{"formula": "Sn(SO3)2", "sg": "P21/c", "case": "O vacancy", "xc": "ML-r2SCAN with HSE06 band edges", "remark": "further charges may be stable", "transition level below conduction band (0/-1) [eV]": 0.92}